Estimated by a model fitted to DFT

Compound  Functional  Remark  Work of separation [J/m²]
film of Pb(111) on BaO-ended BaSnO3(001) (cubic perovskite type)  surrogate r2SCAN+rVV10  this method failed a lab check: a work of adhesion's change between two substrates  0.54
Sr3V2O8(0001) on InGaO3(0001)  surrogate r2SCAN+rVV10  -  0.6
ZrGe2(001) on TaMoN(001)  surrogate r2SCAN+rVV10  -  1.55
ScRh3(111) on PaIr3(111)  surrogate r2SCAN+rVV10  -  5.19
LaS(100) on MgPd(110)  surrogate r2SCAN+rVV10  -  1.33
trigonal Pr2O3(0001) on CaO(100)  surrogate r2SCAN+rVV10  -  0.98
P-3m1 ZrTe2(0001) on P63/mmc Ti3SiC2(0001)  surrogate r2SCAN+rVV10  -  2.15
HgCdTe2(001) [zincblende (100)] on KHgF3(100)  surrogate r2SCAN+rVV10  -  0.72
Nb(100) on SnO2(110)  surrogate r2SCAN+rVV10  this method failed a lab check: work of separation  3.5
Ir(001) on Ta-ended Ta2N(10−11) (ε-Fe2N structure)  surrogate r2SCAN+rVV10  this method has passed no lab check, and failed one on pairs that react  6.15
Pm-3m LuMg(111) on Im-3m Nb(110)  surrogate r2SCAN+rVV10  -  2.67
Fm-3m Th(111) on I4/mcm V5Si3(101)  surrogate r2SCAN+rVV10  -  3.14
AgScO2(0001) on Cu2ZnSnS4(100)  surrogate r2SCAN+rVV10  -  1.11
Fe3Si(100) on SrS2(001)  surrogate r2SCAN+rVV10  this method failed a lab check: work of separation  2.72
Pnma HfSi(210) on Fm-3m LaN(100)  surrogate r2SCAN+rVV10  this method failed a lab check: work of separation  2.28
Pd16S7(110) on CaBr2(010)  surrogate r2SCAN+rVV10  this method failed a lab check: work of separation  0.71
Hf(10-11) on CsCl(110)  surrogate r2SCAN+rVV10  this method failed a lab check: work of separation  0.8
TiGa3(112) on Ni(110)  surrogate r2SCAN+rVV10  -  4.28
W2C(010) on CoGa(111)  surrogate r2SCAN+rVV10  -  5.31
film of Al3Sc(111) on MgTiO3(10−14) (ilmenite type)  surrogate r2SCAN+rVV10  this method failed a lab check: a work of adhesion's change between two substrates  1.17
I4/mmm Pt2Si(100) on Fm-3m Cu(100)  surrogate r2SCAN+rVV10  -  3.1
TaB(010) on cubic La2O3(110)  surrogate r2SCAN+rVV10  this method failed a lab check: work of separation  1.79
TiTc(111) on fcc Co(111)  surrogate r2SCAN+rVV10  -  4.2
InVO4(010) on K2PtCl6(111)  surrogate r2SCAN+rVV10  -  0.42